{"compound": "KNaSeO4", "space_group": "I-4", "method": "ML-hybrid DFT (HSE06)", "formation energy [eV per atom]": -1.34}